ML-r²SCAN+rVV10 predicts that TlBiS2(10-14) deposited on cubic HfO2(111) (remark: this method failed a lab check) has an interfacial work of separation of 0.57 J/m^2.